# Surrogate-model predictions for known or invented materials (not calculations)

Cu3Al3Sr2Po6Se2 (space group P-6m2, No. 187) | ML-r2SCAN+SOC | spin-orbit-induced spin splitting in the conduction band: 2 meV
Sr3ThPoS9 (space group C2) | ML-r2SCAN+SOC | spin-orbit-induced spin splitting in the conduction band: 89 meV
RaB2S4 (space group Cc, No. 9) | ML-r2SCAN+SOC | spin-orbit-induced spin splitting in the conduction band: 6 meV
BiRbBr4 (space group P2/m, No. 10) | ML-r2SCAN+SOC | spin-orbit-induced spin splitting in the conduction band: 0 meV
CsK3Ag2Sb2 (space group Pm) | ML-r2SCAN+SOC | spin-orbit-induced spin splitting in the conduction band: 0 meV
CuGe4Te6AuS (space group Pnma, No. 62) | ML-r2SCAN+SOC | spin-orbit-induced spin splitting in the conduction band: 0 meV
TlBF4 (space group C2/c, No. 15) | ML-r2SCAN+SOC | spin-orbit-induced spin splitting in the conduction band: 0 meV
Cu2Ba2Ge3Sb2S6O (space group P-1, No. 2) | ML-r2SCAN+SOC | spin-orbit-induced spin splitting in the conduction band: 0 meV
VKAsCl6 (space group P312, No. 149) | ML-r2SCAN+SOC | spin-orbit-induced spin splitting in the conduction band: 18 meV
KH (space group Fm-3m, No. 225) | ML-r2SCAN+SOC | spin-orbit-induced spin splitting in the conduction band: 0 meV
PdMgSe2 (space group P42/mmc, No. 131) | ML-r2SCAN+SOC | spin-orbit-induced spin splitting in the conduction band: 0 meV
Zn7SnO16 (space group R-3, No. 148) | ML-r2SCAN+SOC | spin-orbit-induced spin splitting in the conduction band: 0 meV
Cu3Ag3BrClO2 (space group P-1) | ML-r2SCAN+SOC | spin-orbit-induced spin splitting in the conduction band: 0 meV
Mo2InCsO8 (space group Pnma, No. 62) | ML-r2SCAN+SOC | spin-orbit-induced spin splitting in the conduction band: 0 meV
ZnAs2 (space group Pc, No. 7) | ML-r2SCAN+SOC | spin-orbit-induced spin splitting in the conduction band: 0 meV
ZnAlSrCsCl7 (space group I41/a, No. 88) | ML-r2SCAN+SOC | spin-orbit-induced spin splitting in the conduction band: 0 meV
LaSmH2S2O2 (space group P2) | ML-r2SCAN+SOC | spin-orbit-induced spin splitting in the conduction band: 0 meV
Ga3AlNbTa3O16 (space group C2/c, No. 15) | ML-r2SCAN+SOC | spin-orbit-induced spin splitting in the conduction band: 0 meV
KSrB3H12 (space group Pna21, No. 33) | ML-r2SCAN+SOC | spin-orbit-induced spin splitting in the conduction band: 0 meV
CoTeTaO6 (space group P42nm, No. 102) | ML-r2SCAN+SOC | spin-orbit-induced spin splitting in the conduction band: 6 meV
SrSn(BO3)2 (space group R-3) | ML-r2SCAN+SOC | spin-orbit-induced spin splitting in the conduction band: 0 meV
HfCs2As2 (space group Ibam, No. 72) | ML-r2SCAN+SOC | spin-orbit-induced spin splitting in the conduction band: 0 meV
CdSr2S3 (space group Pnma, No. 62) | ML-r2SCAN+SOC | spin-orbit-induced spin splitting in the conduction band: 0 meV
CuAs4H9C17Cl2F (space group P-1, No. 2) | ML-r2SCAN+SOC | spin-orbit-induced spin splitting in the conduction band: 0 meV
CdPb2Br6 (space group P-3, No. 147) | ML-r2SCAN+SOC | spin-orbit-induced spin splitting in the conduction band: 0 meV
Sn3Ga4Ca3O14 (space group P-1, No. 2) | ML-r2SCAN+SOC | spin-orbit-induced spin splitting in the conduction band: 0 meV
Bi2GdO4Br (space group C2/c, No. 15) | ML-r2SCAN+SOC | spin-orbit-induced spin splitting in the conduction band: 0 meV
InY2PO7 (space group Imma, No. 74) | ML-r2SCAN+SOC | spin-orbit-induced spin splitting in the conduction band: 0 meV
RaSrPBr (space group R3m, No. 160) | ML-r2SCAN+SOC | spin-orbit-induced spin splitting in the conduction band: 0 meV
ZnKSb (space group P63/mmc, No. 194) | ML-r2SCAN+SOC | spin-orbit-induced spin splitting in the conduction band: 0 meV
C26F29NO6 (space group P1) | ML-r2SCAN+SOC | spin-orbit-induced spin splitting in the conduction band: 0 meV
Sc2TeBr3 (space group C2/m, No. 12) | ML-r2SCAN+SOC | spin-orbit-induced spin splitting in the conduction band: 0 meV